AsGa2S4 (P4/nnc)
functional: ML-r2SCANh
static dielectric constant κ: 16.3